Machine-learning estimates, not calculations

HfO2, interstitially diffusing In in the +1 charge state, monoclinic
functional: ML-HSE06
migration barrier: 2.2 eV

SiO2 [P3221], interstitial S in charge state +2, α-quartz
functional: ML-estimated HSE06
diffusion barrier: 0.79 eV

YOF, Cd_Y + V_Y complex with charge -4, rhombohedral
functional: ML-HSE06
energy barrier for diffusion (excluding formation): 2.77 eV

Si [Fd-3m], Ni_Si + V_Si complex in the +1 charge state, diamond-cubic
functional: ML-estimated r2SCAN
long-range migration barrier: 1.14 eV

ZnS, W(Zn) diffusing via V(Zn) in the -2 charge state, zinc-blende
functional: ML-estimated r2SCAN
energy barrier for diffusion (excluding formation): 1.77 eV

GeO2 [P3121], interstitial B diffusion, α-quartz, charge +3
functional: surrogate r2SCAN
migration enthalpy: 0.79 eV

GaN, S interstitial carrying total charge -2, wurtzite
functional: ML-estimated r2SCAN
activation energy for migration: 1.29 eV

W, Y_W–V_W complex, bcc
functional: surrogate r2SCAN
energy barrier for diffusion (excluding formation): 2.13 eV